Surrogate-model predictions

tetragonal AgTcO4(101) on an orthorhombic BiCuS2(001) substrate
functional: ML-predicted r2SCAN+rVV10
work of separation: 0.6 J/m²